Machine-learning estimates, not calculations

Calculations on diffusion of the Al_Zr-V_Zr complex in monoclinic O2Zr (q=-5) with ML-r2SCAN yield a migration barrier of 2.21 eV.